# Estimates from a network trained on simulations for known or invented materials (not calculations)

According to ML-r²SCAN+rVV10, tungsten(100) (Im-3m) on top of arsenic trisulfide (010) (P21/c) (remark: this method failed a lab check) has a work of separation (WoS) of 3.7 J m⁻².

At the ML-r²SCAN+rVV10 level, Im-3m Nb(110) on Cc Cu2SiSe3(010) (remark: this method failed a lab check) shows a work of separation (WoS) of 2.8 J m⁻².